ML-r2SCAN gives Sn2InGe (#59) an optical reflectivity R at 550 nm of 75 %.

ML-r2SCAN predicts that Mg6ZnSb (#38) has an optical reflectivity R at 550 nm of 77 %.

ML-r2SCAN predicts that La3Ni4 (#148) has an optical reflectivity R at 550 nm of 57 %.

ML-r2SCAN predicts that Hf2Ti2N3 (#12) has an optical reflectivity R at 550 nm of 52 %.

ML-r2SCAN gives VNi6Cu (#187) an optical reflectivity R at 550 nm of 68 %.

ML-r2SCAN predicts that ordered IrGa0.5Al0.5 (#225) has an optical reflectivity R at 550 nm of 44 %.

ML-r2SCAN+rVV10 predicts that RaSrNi3 (#156) has an optical reflectivity R at 550 nm of 47 %.

ML-r2SCAN gives SrLa4Ag5 (#123) an optical reflectivity R at 550 nm of 49 %.

ML-r2SCAN gives Rh2AlZn8 (C2/m) an optical reflectivity R at 550 nm of 57 %.

ML-r2SCAN gives Pr7Al6Fe9Co31Ge14 (P4/mmm) an optical reflectivity R at 550 nm of 51 %.

ML-r2SCAN gives BaSr2Sn8Ge3Pt4 (#5) an optical reflectivity R at 550 nm of 55 %.

ML-r2SCAN predicts that Y3Pd4Sb4 (#71) has an optical reflectivity R at 550 nm of 45 %.

ML-r2SCAN gives Ti5Pd6Cu (Immm) an optical reflectivity R at 550 nm of 48 %.

ML-r2SCAN predicts that Ti2V2CrSiC2 (#123) has an optical reflectivity R at 550 nm of 52 %.

ML-r2SCAN predicts that Mn4CuC2S (#187) has an optical reflectivity R at 550 nm of 50 %.

ML-r2SCAN gives Rh2ZnAu (#123) an optical reflectivity R at 550 nm of 60 %.

ML-r2SCAN predicts that Ta2AgSr (P4/mmm) has an optical reflectivity R at 550 nm of 48 %.

ML-r2SCAN predicts that Pr12Re5V15 (P-62m) has an optical reflectivity R at 550 nm of 59 %.

ML-r2SCAN gives ordered Ta0.5Nb1.5SC (#38) an optical reflectivity R at 550 nm of 52 %.

ML-r2SCAN predicts that La2Mg5ScAl (#123) has an optical reflectivity R at 550 nm of 61 %.

ML-r2SCAN predicts that La3Zn4Ga7 (#12) has an optical reflectivity R at 550 nm of 63 %.

ML-r2SCAN gives Ca3HfZr9Al6O12 (P-3m1) an optical reflectivity R at 550 nm of 46 %.

ML-r2SCAN gives Ba3HfAl4 (#59) an optical reflectivity R at 550 nm of 50 %.

ML-r2SCAN predicts that NiAuZnGa (F-43m) has an optical reflectivity R at 550 nm of 46 %.

ML-r2SCAN+rVV10 gives TeBiS3 (#139) an optical reflectivity R at 550 nm of 45 %.

ML-r2SCAN+rVV10 gives Sc6BS5 (C2/m) an optical reflectivity R at 550 nm of 29 %.

ML-r2SCAN predicts that Ca3ScAl8 (#160) has an optical reflectivity R at 550 nm of 58 %.

ML-r2SCAN gives TiMoRu4 (#216) an optical reflectivity R at 550 nm of 71 %.

ML-r2SCAN predicts that Sc2Cu3 (#43) has an optical reflectivity R at 550 nm of 57 %.

ML-r2SCAN predicts that Ni5Zn2Sb (#139) has an optical reflectivity R at 550 nm of 57 %.

ML-r2SCAN gives Ba4Ga2Pd7Au7 (#115) an optical reflectivity R at 550 nm of 50 %.

ML-r2SCAN+rVV10 gives La4Bi3Te (#65) an optical reflectivity R at 550 nm of 36 %.